{"compound": "non-crystalline Ti0.57Si0.3Y0.1Sc0.03O0.967N0.645", "method": "ML-r²SCAN", "remark": "a learned potential made the glass", "estimated band gap (tail states included) [eV]": 2.09}
{"compound": "Ti-terminated Ti2SC(0001) (211 MAX structure) with a Pt(111) overlayer", "method": "ML-r²SCAN+rVV10", "remark": "this method failed a lab check", "interfacial work of separation [J/m²]": 5.92}
{"compound": "crystalline TaAlC2 on top of a-ZrO2, with 2 O/nm² at the interface", "method": "ML-r²SCAN", "remark": "a learned potential made the glass", "work of separation W_sep without relaxation [J/m²]": 3.81}
{"compound": "InPu2", "space_group": "I4/mmm", "method": "ML-r²SCAN", "enthalpy of formation [eV/atom]": -0.33}
{"compound": "non-crystalline Si0.82Ta0.18O0.517N1.049", "method": "ML-r²SCAN", "remark": "a learned potential made the glass", "total dielectric constant (electronic + ionic)": 9.5}
{"compound": "non-crystalline 89.2HfO2·7.5K2O·3.2SiO2", "method": "ML-r²SCAN+rVV10", "remark": "a learned potential made the glass", "energy of formation [eV/atom]": -3.61}
{"compound": "Al2SrO4", "space_group": "Ama2", "method": "ML-HSE06", "high-frequency dielectric constant": 2.65}
{"compound": "Be3Ti2Ge", "space_group": "P63/mmc", "system": "(10-12)-oriented surface", "method": "ML-r²SCAN", "work function Φ [eV]": 3.95}
{"compound": "Cu4Si3IrRh", "space_group": "P-4m2", "method": "ML-r²SCAN", "bare plasma frequency ω_pl [eV]": 4.94}
{"compound": "GaBe2HgCuTe5", "space_group": "C2221", "method": "ML-r²SCAN", "electronic dielectric permittivity ε_el (r2SCAN meta-GGA)": 9.7}
{"compound": "amorphous SiO2/HfO2 with a mixed-oxide dipole layer (75% Lu, 25% Po)", "method": "ML-r²SCAN", "remark": "a learned potential made the glass; this method failed a lab check; the HfO2 is largely crystalline", "ΔV_th [V]": -0.614}
{"compound": "lacunar spinel GeV4S8", "method": "ML-r²SCAN+U", "remark": "without LO-TO splitting", "highest-frequency Γ mode without LO–TO splitting [cm-1]": 416}
{"compound": "BaSb on top of a-ZrO2", "method": "ML-r²SCAN", "remark": "a learned potential made the glass", "work of separation W_sep without relaxation [J/m²]": 1.67}
{"compound": "Zr6Ga2C3Bi2", "space_group": "P-3m1", "method": "ML-r²SCAN", "remark": "without LO-TO splitting", "highest-frequency Γ mode without LO–TO splitting [cm-1]": 575}
{"compound": "Ho2OSeF2", "space_group": "P63/m", "method": "ML-HSE06", "remark": "4f levels left out", "estimated bandgap [eV]": 3.93}
{"compound": "V3SbO10", "space_group": "P4/n", "system": "v_O (q = 0) center, oxygen-rich environment", "method": "ML-r²SCAN", "formation energy [eV]": 1.48}
{"compound": "HgNa2Te", "space_group": "P4/mmm", "system": "(110)-oriented surface", "method": "ML-r²SCAN", "surface energy [J/m²]": 0.25}
{"compound": "SnMn3Si4", "space_group": "Pmm2", "method": "ML-r²SCAN", "bulk modulus B_0 [GPa]": 98}
{"compound": "amorphous Te86Mg14 oxide", "method": "ML-HSE06", "remark": "a learned potential made the glass", "estimated band gap (tail states included) [eV]": 3.34}
{"compound": "amorphous Sb24As33Se43", "method": "ML-r²SCAN+D3", "remark": "a learned potential made the glass", "estimated band gap E_g excluding band-tail states [eV]": 1.39}
{"compound": "LiPd2Ca3", "space_group": "Cmmm", "system": "(110) surface", "method": "ML-r²SCAN", "surface energy [J/m²]": 0.68}
{"compound": "hexagonal AlN(10-10)/cubic Si(111) junction", "method": "ML-r²SCAN+rVV10 with HSE06 band edges", "VBM of the film relative to the substrate [eV]": -2.76}
{"compound": "SnCuLaTe3", "space_group": "Pnma", "method": "ML-HSE06", "estimated bandgap [eV]": 1.21}
{"compound": "Mo4CuMgY2O16", "space_group": "C2", "method": "ML-r²SCAN", "estimated bandgap [eV]": 0.30}
{"compound": "C8H13NO7", "space_group": "P-1", "system": "N diffusion via vacancies, ion charge: 2, path: the easiest", "method": "ML-HSE06 on a learned potential's paths", "diffusion barrier [eV]": 1.30}
{"compound": "non-crystalline 65Nb2O5·35Ta2O5", "method": "ML-r²SCAN+rVV10", "remark": "a learned potential made the glass", "dens. [g/cm^3]": 5.21}
{"compound": "I41/amd NbBO4(110) on P-3m1 CaZn2P2(10-11)", "method": "ML-r²SCAN+rVV10 with HSE06 band edges", "VBM of the film relative to the substrate [eV]": -4.08}
{"compound": "non-crystalline P0.5Al0.5O1.042N0.639", "method": "ML-r²SCAN+rVV10", "remark": "a learned potential made the glass", "dens. [g/cm^3]": 2.94}
{"compound": "Mg2In2O5", "space_group": "Pna21", "method": "ML-r²SCAN", "effective mass of holes [m₀]": 3.9}
{"compound": "P4/nmm Ta2Se(001) on P63/mmc MoSe2(0001)", "method": "ML-r²SCAN+rVV10 with HSE06 band edges", "remark": "this method failed a lab check", "E_c − E_F at the interface [eV]": 0.29}
{"compound": "trigonal Pd3P2S8(0001) with a rhombohedral PdCoO2(01-12) overlayer", "method": "ML-r²SCAN+rVV10", "remark": "this method failed a lab check", "interfacial work of separation [J/m²]": 0.38}
{"compound": "Pd5C3Bi", "space_group": "C2", "system": "(30-1)-oriented surface", "method": "ML-r²SCAN", "r2SCAN-calculated adsorption energy E_ads for CO [eV]": -1.41}